Estimates from a network trained on simulations:

According to ML-HSE06+SOC, AlAs0.8125P0.1875/In0.25Al0.75P on In0.8125Al0.1875P(001) (remark: this method failed a lab check) has a CBM of In₀.₂₅Al₀.₇₅P relative to AlAs₀.₈₁₂₅P₀.₁₈₇₅ of -0.1 eV.
At the ML-HSE06+SOC level, In0.375Ga0.625As0.875Sb0.125/Al0.5625Ga0.4375As0.0625Sb0.9375 on Al0.625Ga0.375Sb(001) (remark: this method failed a lab check) shows a CBM of Al₀.₅₆₂₅Ga₀.₄₃₇₅As₀.₀₆₂₅Sb₀.₉₃₇₅ relative to In₀.₃₇₅Ga₀.₆₂₅As₀.₈₇₅Sb₀.₁₂₅ of 1.3 eV.
According to ML-HSE06+SOC, the In₀.₁₈₇₅Al₀.₆₂₅Ga₀.₁₈₇₅As₀.₅P₀.₅/GaP heterojunction, strained to Ge (110) (remark: this method failed a lab check) has a CBM of GaP relative to In₀.₁₈₇₅Al₀.₆₂₅Ga₀.₁₈₇₅As₀.₅P₀.₅ of 0.0 eV.
At the ML-HSE06+SOC level, the In₀.₀₆₂₅Al₀.₉₃₇₅As₀.₃₁₂₅Sb₀.₆₈₇₅/Hg₀.₁₈₇₅Zn₀.₅Mg₀.₃₁₂₅S₀.₁₈₇₅Te₀.₈₁₂₅ heterojunction, strained to GaSb (001) (remark: this method failed a lab check) shows a CBM of Hg₀.₁₈₇₅Zn₀.₅Mg₀.₃₁₂₅S₀.₁₈₇₅Te₀.₈₁₂₅ relative to In₀.₀₆₂₅Al₀.₉₃₇₅As₀.₃₁₂₅Sb₀.₆₈₇₅ of -0.3 eV.
At the ML-HSE06+SOC level, the In₀.₅₆₂₅Ga₀.₄₃₇₅As₀.₉₃₇₅P₀.₀₆₂₅/AlGaSb (Al fraction 0.25) heterojunction, strained to InAs (110) (remark: this method failed a lab check) shows a CBM of Al₀.₂₅Ga₀.₇₅Sb relative to In₀.₅₆₂₅Ga₀.₄₃₇₅As₀.₉₃₇₅P₀.₀₆₂₅ of 1.2 eV.
According to ML-HSE06+SOC, the AlGaN (Al fraction 0.1875)/InGaN (In fraction 0.1875) heterojunction, strained to In₀.₁₈₇₅Ga₀.₈₁₂₅N (0001) (remark: this method failed a lab check) has a CBM of In₀.₁₈₇₅Ga₀.₈₁₂₅N relative to Al₀.₁₈₇₅Ga₀.₈₁₂₅N of -0.6 eV.
According to ML-HSE06+SOC, the In₀.₁₂₅Al₀.₆₈₇₅Ga₀.₁₈₇₅As₀.₅₆₂₅P₀.₄₃₇₅/In₀.₆₂₅Al₀.₃₇₅As₀.₂₅P₀.₇₅ heterojunction, strained to GaAs (001) (remark: this method failed a lab check) has a CBM of In₀.₆₂₅Al₀.₃₇₅As₀.₂₅P₀.₇₅ relative to In₀.₁₂₅Al₀.₆₈₇₅Ga₀.₁₈₇₅As₀.₅₆₂₅P₀.₄₃₇₅ of 0.1 eV.
At the ML-HSE06+SOC level, In0.3125Ga0.6875P/Al0.375Ga0.625P on GaP(001) (remark: this method failed a lab check) shows a CBM of Al₀.₃₇₅Ga₀.₆₂₅P relative to In₀.₃₁₂₅Ga₀.₆₈₇₅P of -0.1 eV.
According to ML-HSE06+SOC, the Al₀.₈₁₂₅Ga₀.₁₈₇₅As₀.₀₆₂₅Sb₀.₉₃₇₅/InAsSb (Sb fraction 0.0625) heterojunction, strained to GaSb (001) (remark: this method failed a lab check) has a CBM of InAs₀.₉₃₇₅Sb₀.₀₆₂₅ relative to Al₀.₈₁₂₅Ga₀.₁₈₇₅As₀.₀₆₂₅Sb₀.₉₃₇₅ of -1.4 eV.
At the ML-HSE06+SOC level, the GaAsSb (Sb fraction 0.6875)/In₀.₈₇₅Al₀.₁₂₅As₀.₄₃₇₅P₀.₅₆₂₅ heterojunction, strained to In₀.₃₁₂₅Al₀.₆₈₇₅As (001) (remark: this method failed a lab check) shows a CBM of In₀.₈₇₅Al₀.₁₂₅As₀.₄₃₇₅P₀.₅₆₂₅ relative to GaAs₀.₃₁₂₅Sb₀.₆₈₇₅ of -0.4 eV.
According to ML-HSE06+SOC, the Al₀.₆₈₇₅Ga₀.₃₁₂₅As₀.₃₇₅P₀.₆₂₅/AlP heterojunction, strained to GaAs₀.₂₅P₀.₇₅ (001) (remark: this method failed a lab check) has a CBM of AlP relative to Al₀.₆₈₇₅Ga₀.₃₁₂₅As₀.₃₇₅P₀.₆₂₅ of -0.3 eV.
According to ML-HSE06+SOC, the GaAsSb (Sb fraction 0.0625)/Ge heterojunction, strained to GaAs (001) (remark: this method failed a lab check) has a CBM of Ge relative to GaAs₀.₉₃₇₅Sb₀.₀₆₂₅ of 0.1 eV.
According to ML-HSE06+SOC, Al0.875Ga0.125Sb/Cd0.875Mg0.125Se on GaSb(001) (remark: this method failed a lab check) has a CBM of Cd₀.₈₇₅Mg₀.₁₂₅Se relative to Al₀.₈₇₅Ga₀.₁₂₅Sb of -1.1 eV.
According to ML-HSE06+SOC, the SiGe (Ge fraction 0.96875)/SiGe (Ge fraction 0.40625) heterojunction, strained to GaAs (001) (remark: this method failed a lab check) has a CBM of Si₀.₅₉₃₇₅Ge₀.₄₀₆₂₅ relative to Si₀.₀₃₁₂₅Ge₀.₉₆₈₇₅ of -0.4 eV.
According to ML-HSE06+SOC, InAs/AlAs0.0625Sb0.9375 on InP(001) (remark: this method failed a lab check) has a CBM of AlAs₀.₀₆₂₅Sb₀.₉₃₇₅ relative to InAs of 1.1 eV.
At the ML-HSE06+SOC level, In0.1875Al0.125Ga0.6875As/In0.25Al0.75As on ZnSe(001) (remark: this method failed a lab check) shows a CBM of In₀.₂₅Al₀.₇₅As relative to In₀.₁₈₇₅Al₀.₁₂₅Ga₀.₆₈₇₅As of 0.2 eV.
At the ML-HSE06+SOC level, the GeSn (Sn fraction 0.0625)/InGaAs (In fraction 0.1875) heterojunction, strained to GaAs (110) (remark: this method failed a lab check) shows a CBM of In₀.₁₈₇₅Ga₀.₈₁₂₅As relative to Ge₀.₉₃₇₅Sn₀.₀₆₂₅ of 0.0 eV.
According to ML-HSE06+SOC, In0.0625Ga0.9375As0.6875Sb0.3125/Al0.75Ga0.25As0.875P0.125 on In0.375Al0.625As(001) (remark: this method failed a lab check) has a CBM of Al₀.₇₅Ga₀.₂₅As₀.₈₇₅P₀.₁₂₅ relative to In₀.₀₆₂₅Ga₀.₉₃₇₅As₀.₆₈₇₅Sb₀.₃₁₂₅ of 0.3 eV.
At the ML-HSE06+SOC level, the SiGe (Ge fraction 0.96875)/HgTe heterojunction, strained to GaAs (001) (remark: this method failed a lab check) shows a CBM of HgTe relative to Si₀.₀₃₁₂₅Ge₀.₉₆₈₇₅ of -0.6 eV.
According to ML-HSE06+SOC, the In₀.₈₁₂₅Al₀.₁₈₇₅As₀.₄₃₇₅P₀.₅₆₂₅/GaAsSb (Sb fraction 0.9375) heterojunction, strained to AlAs₀.₄₃₇₅Sb₀.₅₆₂₅ (001) (remark: this method failed a lab check) has a CBM of GaAs₀.₀₆₂₅Sb₀.₉₃₇₅ relative to In₀.₈₁₂₅Al₀.₁₈₇₅As₀.₄₃₇₅P₀.₅₆₂₅ of 0.4 eV.
At the ML-HSE06+SOC level, In0.4375Al0.1875Ga0.375As0.5Sb0.5/In0.25Ga0.75Sb on InAs(001) (remark: this method failed a lab check) shows a CBM of In₀.₂₅Ga₀.₇₅Sb relative to In₀.₄₃₇₅Al₀.₁₈₇₅Ga₀.₃₇₅As₀.₅Sb₀.₅ of 0.2 eV.
According to ML-HSE06+SOC, the Si/Si₀.₁₅₆₂₅Ge₀.₇₈₁₂₅Sn₀.₀₆₂₅ heterojunction, strained to Si (001) (remark: this method failed a lab check) has a CBM of Si₀.₁₅₆₂₅Ge₀.₇₈₁₂₅Sn₀.₀₆₂₅ relative to Si of 0.3 eV.
According to ML-HSE06+SOC, the InGaAs (In fraction 0.125)/AlAsP (P fraction 0.875) heterojunction, strained to Al₀.₆₈₇₅Ga₀.₃₁₂₅P₀.₆₂₅Sb₀.₃₇₅ (110) (remark: this method failed a lab check) has a CBM of AlAs₀.₁₂₅P₀.₈₇₅ relative to In₀.₁₂₅Ga₀.₈₇₅As of 0.0 eV.
At the ML-HSE06+SOC level, the InAlP (In fraction 0.75)/InAlAs (In fraction 0.5625) heterojunction, strained to In₀.₂₅Al₀.₇₅As (001) (remark: this method failed a lab check) shows a CBM of In₀.₅₆₂₅Al₀.₄₃₇₅As relative to In₀.₇₅Al₀.₂₅P of -0.2 eV.